ML estimates for known or invented materials:

## CdAu2F8 (P21/c)
ML-r²SCAN+U results
valence-band hole effective mass: 6 m₀

## V3BiLa2O12 (C2/c, monoclinic)
ML-r²SCAN results
valence-band hole effective mass: 4 m₀

## Li3GeAs3Te7 (P1, triclinic)
ML-r²SCAN+rVV10 results
valence-band hole effective mass: 0.5 m₀

## GaCo2BiO5 (Pca21, orthorhombic)
ML-r²SCAN+U results
valence-band hole effective mass: 6 m₀

## ZrHgK2Se4 (P2/m, monoclinic)
ML-r²SCAN+rVV10 results
valence-band hole effective mass: 0.6 m₀

## Mg2BN2Cl (C2/c, monoclinic)
ML-r²SCAN results
valence-band hole effective mass: 2.5 m₀

## Tl2SeCl4 (I4/mmm)
ML-r²SCAN+rVV10 results
valence-band hole effective mass: 2.0 m₀

## In4As2Se3 (P21)
ML-r²SCAN+rVV10 results
valence-band hole effective mass: 0.7 m₀

## ZrHfCa4O8 (Pbam, orthorhombic)
ML-r²SCAN results
valence-band hole effective mass: 3.1 m₀

## SnMgSe3 (R-3, rhombohedral)
ML-r²SCAN, averaged at 300 K, over all directions results
average effective mass of holes: 0.9 m₀

## TiCs2SSe2 (Cmcm, orthorhombic)
ML-r²SCAN+rVV10 results
valence-band hole effective mass: 0.8 m₀

## RhTbSr3O6 (R-3c, rhombohedral)
ML-r²SCAN results
valence-band hole effective mass: 4 m₀